Learned estimates of DFT results for materials that may not exist (not first-principles results):

ML-r2SCAN with HSE06 band edges run on LaRu2/ZnO(000-1) (remark: this method failed a lab check) finished: electron barrier = 0.06 eV
ML-DFT (r2SCAN) run on rhombohedral NaAgZn4Sc2O8 [R-3m] finished: estimated band gap = 1.82 eV
ML-r2SCAN+rVV10 run on Ta3AlC2(0001)/TmAu(111) stack (remark: this method failed a lab check) finished: work of separation = 3.19 J/m²
an ML model of the study of adsorption in HSE06+D4 (starting from r2SCAN+rVV10's structures) run on monoclinic Rb2V2WTeO12 (11-1) surface [C2] finished: adsorption energy of CO by HSE06+D4 = -0.80 eV